Estimated by a model fitted to DFT

crystal & system & method & pairing energy for Fermi level at the valence band maximum (energy released on pairing) [eV] \\
\hline
tetragonal rutile SnO₂ & B on the Sn site paired with Se on the O site & ML-estimated HSE06 & 3.44 \\